The (100) face of tetragonal MgTaNb<sub>2</sub> (P4/nmm) was studied in an ML model of the study of adsorption in HSE06 (starting from r2SCAN's structures), where its HSE06 ΔE<sub>ads</sub>(H) equals -0.98 eV.
The (102) surface of Ag3PSe4 (I-42m) was studied in ML-RPBE, where its RPBE-calculated adsorption energy E<sub>ads</sub> for OH equals 0.65 eV.
The (110) face of orthorhombic Ir<sub>3</sub>Pt<sub>2</sub>P<sub>2</sub> (Pmmn) was studied in ML-r²SCAN, where its H adsorption energy (r2SCAN) equals -0.71 eV.
Within ML-RPBE, the (010) face of orthorhombic La<sub>12</sub>Nb<sub>10</sub>Ni<sub>3</sub>N<sub>14</sub> (Pmm2) is found to have a hydrogen adsorption energy calculated with the RPBE functional of -0.70 eV.